Surrogate-model predictions

zircon (ZrSiO4), Mg–H defect pair (Mg_Si–H_i)
functional: ML-HSE
remark: shallow levels aren't counted
transition level (+1/−1) above Ev: 1.22 eV

2H-WS2 (space group P63/mmc, no. 194), Y–F defect pair (Y_W–F_i)
functional: ML-estimated HSE
binding energy of the complex (> 0 is attractive) for (Y_W-F_i)⁻³ from Y_W⁻² + F_i⁻¹: -0.39 eV

monoclinic HfO2 (space group P21/c), La on Hf's site next to interstitial F
functional: estimated HSE
remark: shallow levels aren't counted
transition level (0/−2) above Ev: 1.69 eV

4H-SiC, Sb–Zn defect pair (Sb_Si–Zn_Si)
functional: surrogate HSE
binding energy of the complex (> 0 is attractive) for neutral pair from neutral constituents: 3.19 eV